Surrogate-model predictions

Pm-3m VIr3(111) on R-3c InBO3(10-11)
functional: ML-predicted r2SCAN+rVV10
remark: this method failed a lab check: work of separation
W_sep: 1.5 J m-2